# Properties predicted by machine learning for materials that may not exist

crystalline NbBeC2 deposited on Al2O3 / ML-r2SCAN (remark: a learned potential made the glass) / unrelaxed work of separation: 2.63 J/m²